Neural-network predictions for possibly hypothetical materials (not first-principles results)

Compound; Space group; Case; Method; Result
Ge2Mg6P12Si3Ti; I-4, tetragonal; -; ML-r2SCAN; average lattice thermal conductivity κ_L at room temperature without isotope scattering (Boltzmann transport equation, r2SCAN) 16.8 W/(m K)
B2O7Ti2; C2/m, monoclinic; absolute temperature 300 K; ML-r2SCAN; isotopically pure κ_ph 10.1 W/(m K)
Ag4C7N12Si; P-4n2, tetragonal; absolute temperature 300 K; ML-r²SCAN+rVV10; isotopically pure κ_ph 0.90 W/(m K)
BiLa3O6; Cmc21, orthorhombic; -; ML-r²SCAN+rVV10; average lattice thermal conductivity κ_L at room temperature without isotope scattering (Boltzmann transport equation, r2SCAN) 1.81 W/(m K)
Cu4O6Zr; R-3c, rhombohedral; -; ML-r2SCAN; average lattice thermal conductivity κ_L at room temperature without isotope scattering (Boltzmann transport equation, r2SCAN) 5.0 W/(m K)
KAl2GeAs; Cc; temperature: 300; ML-r2SCAN; average lattice thermal conductivity κ_L at room temperature without isotope scattering (Boltzmann transport equation, r2SCAN) 3.9 W/(m K)
CoMg31O36V2Y; P4/mmm, tetragonal; absolute temperature 300 K; ML-r²SCAN+U; isotopically pure κ_ph 24.3 W/(m K)
AcSe2Tl; R-3m, rhombohedral; absolute temperature 300 K; ML-r²SCAN+rVV10; isotopically pure κ_ph 1.16 W/(m K)
GeSi2; Cmcm, orthorhombic; absolute temperature 300 K; ML-r2SCAN; isotopically pure κ_ph 65 W/(m K)
AlO6Rh3; Pc, monoclinic; temperature: 300; ML-r2SCAN; average lattice thermal conductivity κ_L at room temperature without isotope scattering (Boltzmann transport equation, r2SCAN) 33 W/(m K)
CdClSe2Y; Fmmm, orthorhombic; absolute temperature 300 K; ML-r2SCAN; isotopically pure κ_ph 1.20 W/(m K)
Na2S4SnSr; I222, orthorhombic; absolute temperature 300 K; ML-r²SCAN+rVV10; isotopically pure κ_ph 0.88 W/(m K)
B2ErO6Y; Pca21, orthorhombic; absolute temperature 300 K; ML-r2SCAN; isotopically pure κ_ph 4.1 W/(m K)
Ca3Li2P4Zn2; P21, monoclinic; temperature: 300; ML-r2SCAN; average lattice thermal conductivity κ_L at room temperature without isotope scattering (Boltzmann transport equation, r2SCAN) 2.71 W/(m K)
BaCrO4; I41/amd, tetragonal; absolute temperature 300 K; ML-r2SCAN; isotopically pure κ_ph 3.16 W/(m K)
AsCO5SrTl; P21/m, monoclinic; absolute temperature 300 K; ML-r2SCAN; isotopically pure κ_ph 0.86 W/(m K)
BiO3Tl; Pna21, orthorhombic; -; ML-r2SCAN; average lattice thermal conductivity κ_L at room temperature without isotope scattering (Boltzmann transport equation, r2SCAN) 1.74 W/(m K)
AlInKLa3S9Ti; P1, triclinic; absolute temperature 300 K; ML-r²SCAN+rVV10; isotopically pure κ_ph 0.72 W/(m K)
BiO6Sn; P21/c, monoclinic; absolute temperature 300 K; ML-r2SCAN; isotopically pure κ_ph 7.7 W/(m K)
Ca4N4Zr; P-1, triclinic; -; ML-r2SCAN; average lattice thermal conductivity κ_L at room temperature without isotope scattering (Boltzmann transport equation, r2SCAN) 5.7 W/(m K)
Th2Se5; Pbcn; at 300 K; ML-r²SCAN+rVV10; isotopically pure κ_ph 1.56 W/(m K)
BaMgS2O6; Cmm2; at 300 K; ML-r2SCAN; isotopically pure κ_ph 1.28 W/(m K)
MgSn(BO3)2; R-3; temperature: 300; ML-r2SCAN; average lattice thermal conductivity κ_L at room temperature without isotope scattering (Boltzmann transport equation, r2SCAN) 16.7 W/(m K)
LaSF; P4/nmm; -; ML-r2SCAN; average lattice thermal conductivity κ_L at room temperature without isotope scattering (Boltzmann transport equation, r2SCAN) 4.9 W/(m K)
Ba2TiS3F2; Pnma; at 300 K; ML-r2SCAN; isotopically pure κ_ph 2.30 W/(m K)
GaO3Y; P63cm, hexagonal; -; ML-r2SCAN; average lattice thermal conductivity κ_L at room temperature without isotope scattering (Boltzmann transport equation, r2SCAN) 11.3 W/(m K)
RuSc; P213, cubic; absolute temperature 300 K; ML-r2SCAN; isotopically pure κ_ph 7.7 W/(m K)
AsBiO6Pb2; Cmc21, orthorhombic; absolute temperature 300 K; ML-r2SCAN; isotopically pure κ_ph 0.91 W/(m K)
BaP3Pt2; P21/c, monoclinic; temperature: 300; ML-r2SCAN; average lattice thermal conductivity κ_L at room temperature without isotope scattering (Boltzmann transport equation, r2SCAN) 2.47 W/(m K)
Ag2Cd3O24Sr4V6Zn; C2/c, monoclinic; -; ML-r2SCAN; average lattice thermal conductivity κ_L at room temperature without isotope scattering (Boltzmann transport equation, r2SCAN) 1.00 W/(m K)
Ba2Mg7F18; P-1; at 300 K; ML-r2SCAN; isotopically pure κ_ph 2.52 W/(m K)
NiSnSe3; C2/m; at 300 K; ML-r²SCAN+rVV10; isotopically pure κ_ph 5.1 W/(m K)